All results below come from a machine-learned surrogate that estimates what the named method would give; none is a calculation or measurement. Some random noise has been added.

Method: ML-estimated r2SCAN; property: interfacial work of separation; structure: a film of Cu(111) on Sr-ended orthorhombic perovskite-type SrZrO3(101) with F at 3/4 monolayer coverage at the interface (remark: not checked against measurements); value: about 1.32 J/m².
Result for an extra Zr atom between lattice sites as a nearest neighbour of substitutional Y on the In site in zinc-blende InP, ML-estimated HSE06 level, binding energy (neutral pair relative to its separate neutral parts, positive if bound): 0.4 eV.
ML-estimated r2SCAN best-site segregation energy for a single Ni interstitial at the plane of contact between YPd3 (relaxed from COD 1522384) and Ge(001) (remark: an idealized interface): -1.02 eV.
The short answer is that the ML-estimated r2SCAN interfacial dopant segregation energy for interstitial Ni at the interface between amorphous PrYO3 and Ge(001) (remark: an idealized interface; a learned potential made the glass) is about -0.7 eV.
